MnSi₂O₂(PO₄)₂ features an ML-estimated Young's modulus of 121 GPa.